# Neural-network predictions for real and hypothetical materials (not first-principles results)

Q: What does ML-DFT-r2SCAN give for Ga8CoEr2 [P4/mmm, tetragonal]?
A: The bulk modulus is 89 GPa.

Q: What does ML-DFT-r2SCAN give for RhPt7Al13Ba4 [P1, triclinic]?
A: The bulk modulus is 84 GPa.

Q: What does ML-r2SCAN+rVV10 give for Mg3BeZn8Te4Se8 [P21]?
A: The bulk modulus is 57 GPa.

Q: What does ML-r2SCAN+rVV10 give for BaNa2ZnSi6B12 [P1]?
A: The bulk modulus is 114 GPa.